## nickel aluminum germanide Ni₈AlGe₂ (Immm, orthorhombic), (101)-oriented surface
ML-r²SCAN results
adsorption energy of NH3 by r2SCAN: -1.03 eV

## Cr₂CuAl₅ intermetallic (P4/mmm, tetragonal), (112)-oriented surface
ML-r²SCAN results
adsorption energy of NH3 by r2SCAN: -0.95 eV

## TiCo₄Al₅ intermetallic (P4/mmm, tetragonal), (112)-oriented surface
an ML model of the study of adsorption in HSE06+D4 (starting from r²SCAN's structures) results
adsorption energy of CO by HSE06+D4: -2.73 eV

## CaYPt₁₀ intermetallic (Pmmm, orthorhombic), (110)-oriented surface
ML-r²SCAN results
adsorption energy of O by r2SCAN: -0.40 eV

## Pd₃Ag₁₃ intermetallic (Amm2, orthorhombic), (111)-oriented surface
an ML model of the study of adsorption in HSE06+D4 (starting from r²SCAN's structures) results
adsorption energy of H2O by HSE06+D4: -0.41 eV

## V2Ge3 (Pmmn), (001) surface
ML-RPBE results
adsorption energy of CO by RPBE: -0.83 eV

## lutetium yttrium oxide Lu₁₅YO₂₄ (C2, monoclinic), (30-1)-oriented surface
an ML model of the study of adsorption in HSE06+D4 (starting from r²SCAN's structures) results
adsorption energy of S by HSE06+D4: -0.13 eV

## Dy₄GeTe₃(111) slab (Cmmm, orthorhombic)
ML-RPBE results
adsorption energy of O by RPBE: -1.38 eV

## Ca₂HgGa intermetallic (Fm-3m, cubic), (211)-oriented surface
ML-RPBE results
adsorption energy of OH by RPBE: -1.68 eV

## cesium nickel ruthenium oxide Cs₃NiRu₂O₉ (P6₃/mmc, hexagonal), (10-10)-oriented surface
ML-r²SCAN results
adsorption energy of CO by r2SCAN: -0.60 eV

## Ti₂MoGa intermetallic (P4/mmm, tetragonal), (001)-oriented surface
ML-r²SCAN results
adsorption energy of F by r2SCAN: -2.27 eV

## NaAlGe₂P₄(100) slab (Pc, monoclinic)
ML-r²SCAN results
adsorption energy of H by r2SCAN: -0.16 eV